Rough figures, taken from calculations and perturbed at random.

In approximate HSE, the pairing energy (positive if bound) for Fermi level at the conduction band minimum associated with an As-on-Ga antisite neighboring O at the As position (As_Ga–O_As) in zinc blende gallium(III) arsenide (F-43m) (remark: the host may rearrange around O_As(-1)) is about 1.74 eV.
With the approximate PBE0 functional, the pairing energy (positive if bound) for (C_O-C_Si)[-2] formed from C_O[-2] + C_Si[0] for C at the O position neighboring C at the Si position (C_O–C_Si) in α-quartz silicon dioxide (P3_221) (remark: C_O–C_Si(-2) has rearranged away from the named sites) works out to about 1.31 eV.
Approximate r²SCAN | Ta on Hf's site next to interstitial H in HfO2 (Pca21) | pairing energy (positive if bound) for (Ta_Hf-H_i)[-3] formed from Ta_Hf[-2] + H_i[-1] | about 0.53 eV
For a C-on-Si antisite neighboring a missing Si atom (C_Si–v_Si) in 3C-carborundum (remark: C_Si–v_Si can rearrange into a lower defect; v_Si can rearrange into a lower defect), the approximate r²SCAN pairing energy (positive if bound) for (C_Si-v_Si)[-1] formed from C_Si[0] + v_Si[-1] is about 0.47 eV.
For N at the Se position neighboring N at the Se position (N_Se–N_Se) in zinc blende ZnSe, we find the approximate HSE pairing energy (positive if bound) for Fermi level at the valence band maximum to be 3.9 eV.
We report the approximate HSE pairing energy (positive if bound) for (Cl_S-Mo_W)[+1] formed from Cl_S[+1] + Mo_W[0] for Cl at the S position neighboring Mo at the W position (Cl_S–Mo_W) in 2H-tungsten disulphide (P6_3/mmc) as 0.17 eV.
We consider a substitutional As dopant neighboring a substitutional C dopant (As_Ge–C_Ge) in diamond-cubic germanium (Fd-3m), for which the approximate HSE pairing energy (positive if bound) for Fermi level at the valence band maximum is -0.2 eV.
Going by approximate HSE, the pairing energy (positive if bound) for (Ti_Hf-v_O)[+2] formed from Ti_Hf[0] + v_O[+2] for Ti on Hf's site next to a vacancy of O in HfO2 (Pca21) should be 0.82 eV.
Density functional theory with approximate HSE puts the pairing energy (positive if bound) for Fermi level at the valence band maximum for a substitutional Al dopant neighboring a substitutional N dopant (Al_C–N_C) in carbon (Fd-3m) at about 1.85 eV.
Approximate HSE puts the pairing energy (positive if bound) for Fermi level at the host's own trapped hole's level for Y on Zr's site next to interstitial H in monoclinic ZrO2 (P21/c) (remark: the host may rearrange around Y_Zr(+1)) at 0.27 eV.
Applied to a substitutional B dopant neighboring a substitutional O dopant (B_C–O_C) in cubic diamond (carbon), approximate HSE gives the pairing energy (positive if bound) for (B_C-O_C)[+1] formed from B_C[-1] + O_C[+2] as about 3.66 eV.
Modelling Al at the Si position neighboring Al at the Si position (Al_Si–Al_Si) in zircon-type hafnium orthosilicate with approximate PBE0, one finds that the pairing energy (positive if bound) for (Al_Si-Al_Si)[-2] formed from Al_Si[-1] + Al_Si[-1] is about -0.17 eV.
Method: approximate HSE; property: pairing energy (positive if bound) for Fermi level in the middle of the gap; structure: a selenium–zinc divacancy (v_Se–v_Zn) in zinc blende ZnSe; value: about 2.4 eV.
The approximate HSE number for the pairing energy (positive if bound) for Fermi level at the conduction band minimum of Mg at the Al position neighboring a Cu interstitial (Mg_Al–Cu_i) in sapphire (aluminium oxide) (remark: the host may rearrange around Mg_Al–Cu_i(-2); Mg_Al–Cu_i can rearrange into a lower defect; the host may rearrange around Cu_i(-1)) is -0.17 eV.
